About these data: all values are estimated by a machine-learned model of the named method and are neither calculated nor measured. Some random noise has been added.

The entry for an interface holding 5.8e14 atoms/cm² of Cl between Sn(100) and AlF3(11-20) (rhombohedral trifluoride structure) (remark: not checked against measurements) records the surrogate r2SCAN work of separation as 0.2 J/m2.
Modelling a complex of a single Ru atom replacing B and one Fe atom in an interstitial position at nearest-neighbour separation in bulk hexagonal BN with surrogate HSE06, one finds that the neutral-pair binding energy is about 2.4 eV.
What does surrogate HSE06 give for the binding energy (separated minus paired, all defects neutral) of one In atom in place of a host W atom as a nearest neighbour of interstitial Zn in bulk 2H-WSe2? 1.7 eV.
We consider a single Pd interstitial at the interface of NbC on SiGe(110) (remark: an idealized interface), for which the surrogate r2SCAN segregation energy (energy change on moving the dopant from inside the semiconductor to its most stable interface site) is -1.50 eV.
[surrogate r2SCAN] The solute segregation energy (energy with the dopant at its preferred interface site less that with it in the semiconductor) for interstitial Zn at the junction of amorphous TiO2 and Si(001) (remark: an idealized interface; a learned potential made the glass) is -1.6 eV.
Next is the P_N substitutional defect paired with the C-on-B substitution at nearest-neighbour distance in BN (F-43m), where surrogate HSE06 puts the neutral-pair binding energy (positive when the pair is more stable than its separate neutral parts) at 1.84 eV.
Surrogate r2SCAN puts the relaxed separation work (lower of the values for leaving the impurity on the film or on the substrate) for the Sn(100)/Sc-ended aluminium diboride-type ScB2(0001) interface after the addition of O at 0.42 monolayer coverage (remark: not checked against measurements) at 1.16 J/m2.
For the Bi(0001)-on-anti-CdI2-type Ta2C(01-12) interface carrying B at 2.12 monolayer coverage (remark: this method has passed no lab check, and failed one on pairs that react), surrogate r2SCAN+rVV10 gives the work of adhesion (energy per area to part the interface into relaxed surfaces, leaving the impurity where the energy is lower) as 0.98 J/m2.
Surrogate r2SCAN relaxed work of adhesion for AlF3(01-12) (rhombohedral trifluoride structure) coated with TiN(001), with S at an areal density of 4.2 nm^-2 at the boundary (remark: not checked against measurements): 0.61 J/m².
Surrogate HSE06 | the first-neighbour pair formed by an extra Cu atom between lattice sites and Mo at a site normally held by B in BAs (F-43m) | neutral-pair binding energy (positive when the pair is more stable than its separate neutral parts) | 2.50 eV
Surrogate HSE06 puts the neutral-state binding energy for interstitial C immediately neighbouring a single Zn atom replacing Ge in rutile GeO2 at 3.54 eV.
What does surrogate r2SCAN+rVV10 give for the relaxed separation work of the Pd(001)/TiN(001) (rock salt structure) interface after the addition of 8.4 S atoms per square nanometre (remark: this method has passed no lab check, and failed one on pairs that react)? 1.5 J/m2.
Estimated relaxed film-substrate work of separation for the NiAl(110)/rock salt-type ZrC(001) interface with an amount of F equivalent to 0.25 ML (remark: not checked against measurements) (surrogate r2SCAN): about 1.0 J/m².
